Estimates for ideal, clean interfaces

Q: What does ML-estimated r2SCAN+rVV10 give for P-6m2 WC(10-10) on Fd-3m LiGa(110)?
A: The work of separation (WoS) is 2.47 J/m².

Task: estimate the ML-estimated r2SCAN+rVV10 result for Ibam Ti6Ge5(010) on Pnma GeSe(001) (remark: this method failed a lab check: work of separation).
Answer: work of separation (WoS) 1.39 J/m²

Task: estimate the ML-estimated r2SCAN+rVV10 result for a RbLuS2(0001) [R-3m]/Ba2ZnN2(110) [I4/mmm] junction.
Answer: work of separation (WoS) 0.19 J/m²

Task: estimate the ML-estimated r2SCAN+rVV10 result for a Ni3Sn4(20-1) [C2/m]/ZrTe5(010) [Cmcm] junction.
Answer: work of separation (WoS) 0.75 J/m²

Task: estimate the ML-estimated r2SCAN+rVV10 result for a La(0001) [P6_3/mmc]/KHgF3(110) [Pm-3m] junction (remark: this method failed a lab check: work of separation).
Answer: work of separation (WoS) 4.66 J/m²

Task: estimate the ML-estimated r2SCAN+rVV10 result for a MoO2(101) [P4_2/mnm]/FeP2(001) [Pnnm] junction (remark: this method failed a lab check: work of separation).
Answer: work of separation (WoS) 2.6 J/m²

Task: estimate the ML-estimated r2SCAN+rVV10 result for Pm-3m ThTe(110) on Fd-3m Ge(111) (remark: this method failed a lab check: work of separation).
Answer: work of separation (WoS) 1.94 J/m²

Task: estimate the ML-estimated r2SCAN+rVV10 result for a RbErS2(10-11) [R-3m]/K2O(111) [Fm-3m] junction.
Answer: work of separation (WoS) 0.46 J/m²

Q: What does ML-estimated r2SCAN+rVV10 give for P6/mmm LaZn5(0001) on Fm-3m Al(111)?
A: The work of separation (WoS) is 2.42 J/m².

Task: estimate the ML-estimated r2SCAN+rVV10 result for a MnS(100) [Fm-3m]/BaTiF6(10-10) [R-3m] junction.
Answer: work of separation (WoS) 0.6 J/m²

Task: estimate the ML-estimated r2SCAN+rVV10 result for Fm-3m Pt(100) on Pnma CaZrO3(100) (remark: this method failed a lab check: work of separation).
Answer: work of separation (WoS) 1.83 J/m²

Task: estimate the ML-estimated r2SCAN+rVV10 result for a Zr5Si3(0001) [P6_3/mcm]/WB2(0001) [P6_3/mmc] junction.
Answer: work of separation (WoS) 4.72 J/m²